Surrogate-model predictions

surrogate r2SCAN+rVV10 predicts that the tetragonal Sr2Nb5O9(001)/CsCl-type ThTe(110) interface has a work of interfacial separation of 1.66 J m-2. surrogate r2SCAN+rVV10 gives the monoclinic TaSe3(10-2)/hexagonal Pt2Ge(10-10) interface a work of interfacial separation of 1.26 J m-2. surrogate r2SCAN+rVV10 predicts that the tetragonal ZnSiAs2(100)/tetragonal SrTiN2(001) interface has a work of interfacial separation of 0.4 J m-2. surrogate r2SCAN+rVV10 gives Fd-3m TiW(110) [bcc (110)] on I-42m Cu2CdGeTe4(001) (remark: this method failed a lab check: work of separation) a work of interfacial separation of 2.66 J m-2. surrogate r2SCAN+rVV10 predicts that the orthorhombic Hf3AlN(021)/hexagonal SrPd5(10-10) interface has a work of interfacial separation of 4.94 J m-2. surrogate r2SCAN+rVV10 predicts that I4/mmm In(110) on C2/m Hf2Te(001) has a work of interfacial separation of 1.04 J m-2. surrogate r2SCAN+rVV10 predicts that the cubic TiIr3(111)/monoclinic SrAl4O7(100) interface (remark: this method failed a lab check: work of separation) has a work of interfacial separation of 1.35 J m-2. surrogate r2SCAN+rVV10 gives a film of CuPd(110) on N-terminated TaN(0001) (tungsten carbide structure) (remark: this method has passed no lab check, and failed one on pairs that react) a work of separation (WoS) of 2.56 J m-2. surrogate r2SCAN+rVV10 gives the orthorhombic Ca2Ge(100)/cubic PbS(100) interface a work of interfacial separation of 1.15 J m-2. surrogate r2SCAN+rVV10 gives the cubic InAs(110)/cubic Bi2Sn2O7(110) interface a work of interfacial separation of 0.63 J m-2. surrogate r2SCAN+rVV10 predicts that Tl(0001) on YAlO3(010) (orthorhombic perovskite structure) (remark: this method failed a lab check: a work of adhesion's change between two substrates) has a work of separation (WoS) of 1.11 J m-2. surrogate r2SCAN+rVV10 predicts that the hexagonal Tc(10-10)/cubic TaIr3(110) interface has a work of interfacial separation of 4.98 J m-2.